Properties predicted by machine learning for materials that may not exist (not simulated directly)

formula  space group  system  theory  remark  result
Cd3Ga2Ge2As2P2S4  Pc  -  ML-r2SCAN  -  G 29 GPa
amorphous Sb₆₃Ga₁₀S₁₉Y₈  -  -  ML-r2SCAN+rVV10  a learned potential made the glass  density 5.5 g/cc
Ba2HgBiP  P21/m  -  ML-r2SCAN  -  ε_s 23
amorphous Ge₁₀As₆Se₆₆S₁₈  -  -  ML-r2SCAN with HSE06's shift  a learned potential made the glass; this method failed a lab check  estimated Tauc band gap 1.7 eV
(012) Co4 Hf2 Nb3 Y4 Zn1 surface  Fmm2, orthorhombic  -  ML-r2SCAN  -  WF 3.5 eV
amorphous 61.1HfO₂–25Y₂O₃–8.3Al₂O₃–5.6Ta₂O₅ (mol%)  -  -  ML-r2SCAN+rVV10  a learned potential made the glass  per-atom formation energy -3.7 eV per atom
crystalline Mo₃WN₄/a-ZrO₂  -  -  ML-r2SCAN  a learned potential made the glass; this method failed a lab check  metal gate effective work function 4.0 eV
(110) Nb1 O7 Sc1 Y2 surface  Imma, orthorhombic  -  ML-r2SCAN  -  specific surface energy 1.1 J m-2
F28H18As6  P-1  -  ML-r2SCAN+rVV10  -  m_e* 4 mₑ
Al2Si2O7  P-31m  (2-1-12) surface, from the bulk band edges  ML-HSE06  -  VBM depth below vacuum 9.4 eV
BiScO₃/LaSc₀.₅Ga₀.₅O₃ heterostructure on Sr₀.₅Pb₀.₅TiO₃(001)  -  -  an ML model of a dielectric-dependent hybrid + SOC  this method failed a lab check  ΔE_v (BiScO₃ relative to LaGa₀.₅Sc₀.₅O₃) 1.0 eV
PdAs2 on 3C-SiC(001)  -  -  ML-r2SCAN  -  interfacial energy 1.5 J m-2
crystalline Zr₃ScC₄/a-HfO₂  -  -  ML-r2SCAN  a learned potential made the glass; this method failed a lab check  metal gate effective work function 3.5 eV
MgCoAlO4  Imma  -  ML-r2SCAN+U  -  estimated VBM–CBM gap 2.8 eV
Cr₃Mo/a-Al₂O₃  -  -  ML-r2SCAN  a learned potential made the glass  W_sep (unrelaxed) 2.5 J m-2
Ag₃Sn/AlGaSb₂(110) Schottky junction  -  -  ML-r2SCAN  -  interfacial energy 0.6 J m-2
InBO₃(10-14) (R-3c) with a CaZrO₃(010) (Pnma) overlayer  -  -  ML-r2SCAN+rVV10 with HSE06 band edges  -  ΔE_v (CaZrO₃ relative to InBO₃) 0.4 eV
Sc6Ta5Hf3Be16  Amm2  (001) surface  ML-PBEsol  -  specific surface energy 1.7 J m-2
amorphous Si₀.₄₆Hf₀.₃P₀.₂₄O₁.₇₆N₀.₂₄  -  -  ML-r2SCAN+rVV10  a learned potential made the glass  Young's modulus (Y) 85 GPa
ZrBaW4  F-43m  -  ML-r2SCAN  -  G 43 GPa
Hf2PtSi4SbTe  Cmmm  -  ML-r2SCAN  -  bulk modulus B 105 GPa
K3 Na1 O7 V2  P6₃mc, hexagonal  V–Na antisite pair, charge: 0  ML-r2SCAN  -  energy required to interchange two atoms on nearby lattice sites 3.7 eV
Ag1 La1 O8 S2  P-1, triclinic  -  ML-r2SCAN  -  estimated VBM–CBM gap 4.1 eV
NaSbO3/SrHfO3 on LaGa0.25Sc0.75O3(001)  -  -  an ML model of a dielectric-dependent hybrid + SOC  this method failed a lab check  ΔE_c (SrHfO₃ relative to NaSbO₃) 3.7 eV